A fitted model's guesses:

ML-DFT-r2SCAN run on Sr3CaLa4 (P4/mmm) finished: mean sound velocity v_m = 1.89 km s⁻¹
ML-r2SCAN+U run on NiCr3(PO4)6 (P1) finished: d ln M/d ln V = 0.71
ML-DFT-r2SCAN run on RbAlTe₂ (I4/mcm) finished: CB1–CB2 separation = 1.61 eV
ML-DFT-r2SCAN run on SrB₂Ta₂O₉ (Cmc2₁), at T = 300 K finished: lattice thermal diffusivity = 1.34 mm²/s
ML-r2SCAN+rVV10 run on MgZn₂Se₃ (Imm2) finished: phonon contribution to the Helmholtz free energy (T = 298 K) = -25 meV/atom
ML-r2SCAN+rVV10 run on Al₃S₄ (P4₂/mmc) finished: imaginary relative permittivity (2nk) at 633 nm = 0.7
ML-r2SCAN+rVV10 run on Ni(001) on FeB-type TiSi(210) (remark: this method failed a lab check) finished: equilibrium contact angle = 62 degrees
ML-DFT-r2SCAN run on Y₃Ni₂Al₄ (C2/m) finished: solar-weighted absorptance of an optically thick sample = 42.1 %